Output of a DFT surrogate for real and hypothetical materials

Calculations on MgNbMoBr9 (space group Cmcm) with ML-r2SCAN+U+rVV10 yield a conduction-band effective mass of 5 mₑ.